Estimates, from a fitted model

For each compound: ML-estimated band gap [electronvolts]; ML-estimated bulk modulus [GPa]; ML-estimated T_m [K]
CsCdBSe3, 2.5 18.3 883
ScP5SO15, 6.5 34.8 1021
Rb2Ta0.25Nb0.75AgS4, 2.5 19.1 1056
RbInAs2O7, 4.1 55 1355
MgAl1.92Ga0.08O4, 7.7 197 2221
Bi0.1Sb0.9S, 1.0 33.4 860
LiCdAs, 0.60 52 1211
Pr0.04Sm1.96O3 (C2/m), 4.9 149 2469
Mg2Si2C, 1.3 88 1411
Ag2CdGe2S6, 2.4 40.7 1003
Cs2Sn3(SbO5)2, 3.3 78 1302
PbSeBr, 1.8 27.5 769
H4Pb3C3.8N0.2Br4O4 (Pbcn), 3.6 22.1 633
Ti6Pd4Se6S13, 0.55 47.4 1213
Pb0.37Sn0.63Se0.7Te0.3, 0.17 46.3 1077
Ba3Fe4AsH3S11, 1.5 38.9 1087
ZnCP0.2N1.8, 4.2 60 1055
Cs2Na0.25Rb0.75LaBr6, 5.3 13.5 993
PbSe0.92S0.08 (Fm-3m), 0.23 52 1306
Bi0.96Sb0.04AgOSe, 1.0 75 1149
NiCl0.05Br1.95, 2.9 20.4 936
InBi2S4F (C2/m), 1.4 48.8 1116
GdH2AsO5, 5.4 83 1135
Co8Ag2O13, 1.2 153 1461